Estimates for ideal, clean interfaces

When NdPdBi(100) (F-43m) deposited on MgWO₄(010) (P2/c) is calculated with ML-predicted r2SCAN+rVV10, the interfacial work of separation is 0.99 J m⁻².

When GaAs(111)A (F-43m) deposited on Ag₂BaSnSe₄(010) (I222) is calculated with ML-predicted r2SCAN+rVV10, the interfacial work of separation is 1.05 J m⁻².

When molybdenum disilicide-type WSi₂(110) covered by Os(0001) is calculated with ML-predicted r2SCAN+rVV10 (remark: this method has passed no lab check, and failed one on pairs that react), the interfacial work of separation is 4.88 J m⁻².

We ran ML-predicted r2SCAN+rVV10 on Mo-ended CuAl2-type Mo₂B(001) covered by CuPd(110) (remark: this method has passed no lab check, and failed one on pairs that react) and found that its interfacial work of separation is 4.42 J m⁻².